crystal & space group & method & shear modulus G [GPa] \\
\hline
Ca$_{5}$Si$_{2}$Sb & I4/mcm & ML-r²SCAN & 33.8 \\